Surrogate-model predictions

compound	symmetry	system	functional	remark	result
3C-SiC	F-43m	B on Si's site next to Ge on C's site	surrogate DFT-HSE06	shallow levels aren't counted	transition level below conduction band (+1/0) 1.74 eV
sapphire (Al2O3)	-	defect pair of a Sb atom occupying an Al lattice site and a Zr atom occupying an Al lattice site	ML-DFT-HSE06	shallow levels aren't counted	transition level above valence band (+1/0) 5.88 eV